# Learned estimates of DFT results

| Compound | Space group | System | Theory | Remark | Result |
|---|---|---|---|---|---|
| melt-quenched amorphous As27Ge4S5Se64 | - | - | ML-r2SCAN meta-GGA | a learned potential made the glass | static dielectric constant 9.8 |
| bilayer HfSe3 | - | - | ML-r2SCAN+rVV10 | this method failed a lab check | work of separation 0.339 J/m² |
| orthorhombic Sn2HfO6 | Pnma | - | ML-HSE06 hybrid DFT | - | estimated band gap 4.01 eV |
| rhombohedral FeCa4O6 | R-3c | - | ML-r2SCAN, quasi-harmonic to first order | - | mean linear thermal expansion at 300 K by r2SCAN 12.8 10⁻⁶/K |
| rhombohedral H6O2TeCl6 | R-3 | - | ML-HSE06 hybrid DFT | - | estimated band gap 3.89 eV |
| hexagonal InNbHfC | P-6m2 | - | ML-r2SCAN meta-GGA | - | shear modulus 103 GPa |
| fcc scandium | - | isolated Si solute atom | ML-r2SCAN meta-GGA | - | heat of solution from its element -1.42 eV |
| PtTe2/single-layer BiOBr junction | - | - | ML-r2SCAN+rVV10 | - | unrelaxed work of separation 0.22 J/m² |
| melt-quenched amorphous 49MgO-43SiO2-8HfO2 (mol%) | - | - | ML-r2SCAN+rVV10 | a learned potential made the glass | density 3.45 g/cm³ |
| a-Ga66Si34 | - | - | ML-r2SCAN meta-GGA | a learned potential made the glass | density 4.97 g/cm³ |
| trigonal NbSr3P3O | P-31m | - | ML-r2SCAN+rVV10 | - | hole mass 0.94 m_e |
| Hf2Sn2GeCO4 | P63 | - | ML-r2SCAN+U | - | energy of formation -2.01 eV/atom |